ML estimates for possibly hypothetical materials.

[ML-HSE06] CaSnTeO6 [Pna2_1]: estimated band gap = 3.82 eV
[ML-r2SCAN] amorphous 57.3SiO2–21B2O3–15.3MgO–6.4Al2O3 (mol%) (remark: a learned potential made the glass): static dielectric constant = 4.58
[ML-r2SCAN] perovskite lutetium chromite(121) surface: ionization energy = 5.13 eV
[ML-r2SCAN] Y2HfN2 [Immm], Y and Hf on each other's sites, charge: 0: energy to exchange two nearby atoms = 0.76 eV